Surrogate-model predictions

{"compound": "film of WC-type ZrTe(10-10) on orthorhombic Ru₂Si(100)", "method": "estimated r²SCAN+rVV10", "work of separation [J/m2]": 2.5}
{"compound": "film of cubic ZnSe(110) on orthorhombic Sr₂Ta₂O₇(010)", "method": "estimated r²SCAN+rVV10", "work of separation [J/m2]": 0.7}
{"compound": "film of rock-salt TbTe(100) on orthorhombic FeAl₃Si₂(100)", "method": "estimated r²SCAN+rVV10", "work of separation [J/m2]": 1.1}
{"compound": "film of orthorhombic FeAl₆(100) on tetragonal GeO₂(110)", "method": "estimated r²SCAN+rVV10", "remark": "this method failed a lab check: work of separation", "work of separation [J/m2]": 1.7}
{"compound": "Li(110) on top of Re-terminated rhenium diboride-structured ReB₂(0001)", "method": "estimated r²SCAN+rVV10", "remark": "this method has passed no lab check, and failed one on pairs that react", "work of separation [J/m2]": 2.3}
{"compound": "film of tetragonal BaNb₄O₆(001) on orthorhombic SrZrO₃(010)", "method": "estimated r²SCAN+rVV10", "remark": "this method failed a lab check: work of separation", "work of separation [J/m2]": 2.5}
{"compound": "film of hexagonal MoC(10-11) on hexagonal Ta₅N₆(10-10)", "method": "estimated r²SCAN+rVV10", "work of separation [J/m2]": 4}
{"compound": "film of cubic CsBr(110) on monoclinic BaBiO₃(111)", "method": "estimated r²SCAN+rVV10", "work of separation [J/m2]": 0.5}
{"compound": "film of fcc Pt(100) on orthorhombic Bi₂TeO₆(010)", "method": "estimated r²SCAN+rVV10", "remark": "this method failed a lab check: work of separation", "work of separation [J/m2]": 1.8}
{"compound": "film of hexagonal Nb₂GaC(10-10) on orthorhombic NiSi(001)", "method": "estimated r²SCAN+rVV10", "work of separation [J/m2]": 2.5}
{"compound": "I4/mmm Sr2TiO4(001) on Fm-3m KCl(100)", "method": "estimated r²SCAN+rVV10", "work of separation [J/m2]": 0.3}
{"compound": "film of orthorhombic CaZrO₃(010) on cubic CsCl(100)", "method": "estimated r²SCAN+rVV10", "work of separation [J/m2]": 0.6}